Machine-learning estimates, not calculations

{"compound": "MoSi2(001)/Sc3InN(100) interface", "method": "ML-predicted r2SCAN+rVV10", "separation work [J/m^2]": 3.67}
{"compound": "Pd3Te2(010)/Co2FeAl(110) interface", "method": "ML-predicted r2SCAN+rVV10", "separation work [J/m^2]": 2.7}
{"compound": "P63/mmc Ti2GaC(0001) on P63/mmc Dy(0001)", "method": "ML-predicted r2SCAN+rVV10", "separation work [J/m^2]": 3.15}
{"compound": "K3As(0001)/SnWO4(010) interface", "method": "ML-predicted r2SCAN+rVV10", "separation work [J/m^2]": 1.24}
{"compound": "Cu3Au(111)/MnTiO3(0001) interface", "method": "ML-predicted r2SCAN+rVV10", "remark": "this method failed a lab check: work of separation", "separation work [J/m^2]": 1.15}
{"compound": "Au(001)/V-terminated V2AlC(0001) (211 MAX type) interface", "method": "ML-predicted r2SCAN+rVV10", "remark": "this method has passed no lab check, and failed one on pairs that react", "ideal work of separation (W_sep) [J/m^2]": 4.11}
{"compound": "Pm-3n Mo3Ga(110) on Pbcn AlTaO4(010)", "method": "ML-predicted r2SCAN+rVV10", "remark": "this method failed a lab check: work of separation", "separation work [J/m^2]": 1.9}
{"compound": "TaS3(10-2)/SrNiF6(11-20) interface", "method": "ML-predicted r2SCAN+rVV10", "remark": "this method failed a lab check: work of separation", "separation work [J/m^2]": 0.48}
{"compound": "SrHg(100)/SiTe2(0001) interface", "method": "ML-predicted r2SCAN+rVV10", "separation work [J/m^2]": 1.82}
{"compound": "Fm-3m Al(111) on Pm-3n Nb3Te(111)", "method": "ML-predicted r2SCAN+rVV10", "separation work [J/m^2]": 3.27}
{"compound": "Nb3Sn(100)/FePd(001) interface", "method": "ML-predicted r2SCAN+rVV10", "separation work [J/m^2]": 4.29}
{"compound": "Sc5Ge3(10-10)/Ba2NF(10-14) interface", "method": "ML-predicted r2SCAN+rVV10", "remark": "this method failed a lab check: work of separation", "separation work [J/m^2]": 1.55}